Cu(110)/single-layer MoS$_2$ by ML-r2SCAN+rVV10 -> unrelaxed work of separation 1.13 J/m²
Ti$_3$C$_2$Cl$_2$/single-layer BiOI by ML-r2SCAN+rVV10 -> unrelaxed work of separation 0.22 J/m²
Pd(100)/single-layer GeS by ML-r2SCAN+rVV10 -> unrelaxed work of separation 2.96 J/m²
Ir(110)/single-layer ZrSe$_2$ by ML-r2SCAN+rVV10 -> unrelaxed work of separation 1.85 J/m²
monolayer GaSe on graphite by ML-r2SCAN+rVV10 -> unrelaxed work of separation 0.28 J/m²
Td-WTe$_2$/single-layer WSSe (S side down) by ML-r2SCAN+rVV10 -> unrelaxed work of separation 0.26 J/m²
W(100)/single-layer arsenene by ML-r2SCAN+rVV10 -> unrelaxed work of separation 5.23 J/m²
Ta$_2$Se/single-layer GaS by ML-r2SCAN+rVV10 -> unrelaxed work of separation 0.28 J/m²
Y(0001)/single-layer HfSe$_2$ by ML-r2SCAN+rVV10 -> unrelaxed work of separation 2.13 J/m²
CuZn(110)/single-layer arsenene by ML-r2SCAN+rVV10 -> unrelaxed work of separation 0.86 J/m²
Ag(111)/single-layer arsenene by ML-r2SCAN+rVV10 -> unrelaxed work of separation 0.83 J/m²
WSi$_2$(110)/single-layer MoS$_2$ by ML-r2SCAN+rVV10 -> unrelaxed work of separation 0.95 J/m²
Os(10$\bar{1}$0)/single-layer PdSe$_2$ by ML-r2SCAN+rVV10 -> unrelaxed work of separation 4.60 J/m²
NbN(100)/single-layer MoSi$_2$N$_4$ by ML-r2SCAN+rVV10 -> unrelaxed work of separation 0.66 J/m²
HfN(100)/single-layer PtS$_2$ by ML-r2SCAN+rVV10 -> unrelaxed work of separation 2.63 J/m²
ZrSiTe/single-layer ZrS$_2$ by ML-r2SCAN+rVV10 -> unrelaxed work of separation 0.26 J/m²
W(111)/single-layer SnSe by ML-r2SCAN+rVV10 -> unrelaxed work of separation 4.11 J/m²
monolayer WS2 on Zr(0001) by ML-r2SCAN+rVV10 -> unrelaxed work of separation 2.49 J/m²
Pt(100)/single-layer WSe$_2$ by ML-r2SCAN+rVV10 -> unrelaxed work of separation 1.27 J/m²
CoSi$_2$(110)/single-layer MoSi$_2$N$_4$ by ML-r2SCAN+rVV10 -> unrelaxed work of separation 0.34 J/m²
NiSi$_2$(111)/single-layer GeSe by ML-r2SCAN+rVV10 -> unrelaxed work of separation 1.09 J/m²
monolayer WS2 on Tl(10-10) by ML-r2SCAN+rVV10 -> unrelaxed work of separation 0.40 J/m²
Rh(100)/single-layer MoSSe (Se side down) by ML-r2SCAN+rVV10 -> unrelaxed work of separation 1.57 J/m²
monolayer InSe on Cr(110) by ML-r2SCAN+rVV10 -> unrelaxed work of separation 4.02 J/m²
MoSi$_2$(110)/single-layer ZrSe$_3$ by ML-r2SCAN+rVV10 -> unrelaxed work of separation 1.48 J/m²
NbS$_2$/single-layer PdS$_2$ by ML-r2SCAN+rVV10 -> unrelaxed work of separation 0.31 J/m²
Zr(0001)/single-layer SnSe by ML-r2SCAN+rVV10 -> unrelaxed work of separation 4.22 J/m²
TiC(100)/single-layer antimonene by ML-r2SCAN+rVV10 -> unrelaxed work of separation 0.60 J/m²
monolayer WSSe (Se side down) on TiTe2 by ML-r2SCAN+rVV10 -> unrelaxed work of separation 0.28 J/m²
As(0001)/single-layer h-BN by ML-r2SCAN+rVV10 -> unrelaxed work of separation 0.24 J/m²
Nb(110)/single-layer Bi$_2$Te$_3$ by ML-r2SCAN+rVV10 -> unrelaxed work of separation 3.55 J/m²
PdTe$_2$/single-layer GaTe by ML-r2SCAN+rVV10 -> unrelaxed work of separation 0.26 J/m²